1. Au6Pt5Cu in Cmmm: ML-r2SCAN transverse sound velocity 1.38 km/s
2. ordered AuCd0.5Zn0.5 in P21/m: ML-r2SCAN hyperbolic bandwidth 0.000 eV
3. Ta2CoPtSn2 in I-42d: ML-r2SCAN centre of the most intense infrared absorption band 222 1/cm
4. RbMgAsH in P4/nmm: ML-r²SCAN shifted to the HSE06 gap + spin-orbit coupling predicted absorption edge offset above Eg 0.356 eV
5. K2MnOs2O7 in P-421m: ML-r²SCAN+U energy offset ΔE to the next same-spin valence band 0.017 eV
6. TmPtSi in Pnma: ML-r2SCAN ΘD 309 K
7. Ba6AgSb2Au11 in F-43m: ML-r2SCAN interband contribution to ε2 at 1.5 eV 16.9
8. Si(NO3)F in P-62c: ML-r²SCAN+U mh* (DOS) 12.6 m0